crystal & space group & system & functional & remark & result \\
\hline
orthorhombic Au$_5$Ru$_{12}$Ir$_3$Ni$_9$In & Pmmn & - & ML-r²SCAN & - & spin polarisation of current 8 % \\
BaN$_{2}$Ti & Cmce, no. 64 & at 300 K & ML-r²SCAN & - & tunnelling percent of conductivity 5.6 \\
amorphous 37SiO$_2$-33ZrO$_2$-21PbO-9TeO$_2$ (mol%) & - & - & ML-r²SCAN with HSE06's shift & a learned potential made the glass; this method failed a lab check & refractive index at 633 nm 1.930 \\
BaMgVF6 & P-31c & - & ML-r²SCAN shifted to the HSE06 gap & - & refractive index at long wavelengths 1.451 \\